Estimated by a model fitted to DFT

Formula, Space group, System, Functional, Remark, Result
periclase (MgO), -, Be_Mg-Nb_Mg complex, estimated HSE06, shallow levels aren't counted, "+3/+2 level, VBM-referenced 2.68 eV"
4H-SiC, -, S on the C sublattice with As occupying one Si site as its nearest neighbour, estimated HSE06, -, binding energy for As_Si(+1) + S_C(+1) → As_Si–S_C(+2) -0.21 eV
tetragonal SrTiO3, -, Cl on O's site next to Zn on Sr's site, ML-predicted HSE06, -, binding energy of the pair in charge state +3 0.58 eV
Al2O3, R-3c, "mobile interstitial C, q = 0, corundum", estimated HSE06, -, kinetic barrier to long-range diffusion 2.56 eV
HfZrO4, Pc, "single Mg atom replacing Zr next to the Si_Hf substitutional defect, an ordered alloy", estimated HSE06, -, binding energy of the neutral pair 1.31 eV
rhombohedral LaAlO3, R-3c, Si on Al's site next to interstitial K, surrogate HSE06, -, neutral-state association energy -0.01 eV
wurtzite GaN, -, Mn_Ga-Zn_Ga complex, estimated HSE06, shallow levels aren't counted, (0/-1) level measured from the valence band maximum 1.33 eV
orthorhombic YF3, -, interstitial Au atom [+1], ML-estimated r2SCAN, -, energy barrier for diffusion (excluding formation) 1.17 eV
diamond cubic Si, Fd-3m, 1NN complex of the Na-on-Si substitution with Ge on the Si sublattice, ML-HSE06, shallow levels aren't counted, +1/0 level relative to the VBM 0.28 eV
Y2O3, Ia-3, "Te migration by the vacancy mechanism, bixbyite, on O's site, paired with a vacancy of O, charge 0", ML-estimated r2SCAN, -, rate-limiting migration barrier 3.13 eV
zinc-blende SiGe, -, "Ge-on-Si substitution immediately neighbouring Br substituting for Ge, an ordered alloy", estimated HSE06, shallow levels aren't counted, location of ε(0/-1) above the valence band edge 1.04 eV
ZnTe, F-43m, "Zr migration by the interstitial mechanism, zinc-blende, charge +4", ML-r2SCAN, -, migration barrier 1.59 eV
Si2N2O, -, "Ru_i [+1], orthorhombic", ML-predicted HSE06, -, hopping barrier for long-range diffusion 0.67 eV
monoclinic ZrO2, -, C on Zr's site next to N on O's site, ML-estimated HSE06, shallow levels aren't counted, ε(-3/-5) referenced to the valence band edge 5.18 eV
alpha-quartz SiO2, P3221, Te occupying one O site paired with an extra Cu atom between lattice sites at nearest-neighbour distance, estimated HSE06, shallow levels aren't counted, transition level above valence band (+2/+1) 1.25 eV
cubic diamond (C), -, N at a site normally held by C adjacent to F at a site normally held by C, ML-estimated HSE06, shallow levels aren't counted, thermodynamic -1/-2 level above the valence band 4.84 eV
monoclinic HfO2, -, F_O-K_Hf pair, ML-estimated HSE06, -, charge-conserving binding energy for F_O(+1) + K_Hf(0) → F_O–K_Hf(+1) 0.81 eV
rutile SnO2, -, vacancy-assisted Fe on Sn sites (with V_Sn) in charge state 0, surrogate r2SCAN, -, energy barrier for diffusion (excluding formation) 3.44 eV
cubic Sc2O3, -, nearest-neighbor pair of a Cu atom at an interstitial site and a Mg_Sc substitution, estimated HSE06, shallow levels aren't counted, transition level below conduction band (+2/+1) 5.03 eV
HfSiO4, I41/amd, Fe at a site normally held by Si next to the Hf_Si substitutional defect, estimated HSE06, -, binding energy (positive if they attract) (Fe_Si(0) + Hf_Si(0) → Fe_Si–Hf_Si(0)) 0.31 eV
zinc-blende CdTe, F-43m, Al_Cd-Cl_i complex, ML-HSE06, -, binding energy associated with Al_Cd(+1) + Cl_i(-1) → Al_Cd–Cl_i(0) 0.56 eV
bixbyite In2O3, Ia-3, As at a site normally held by In immediately neighbouring a single Si atom replacing In, ML-predicted HSE06, shallow levels aren't counted, +3/+1 level below the conduction band minimum 0.54 eV
GaP, -, "P-site As with an adjacent P vacancy, q = +3, zinc-blende", estimated r2SCAN, -, migration energy 2.32 eV
zinc-blende GaAs, -, substitutional molybdenum on the gallium sublattice beside lutetium on the gallium site, estimated HSE06, shallow levels aren't counted, transition level above valence band (0/-1) 1.18 eV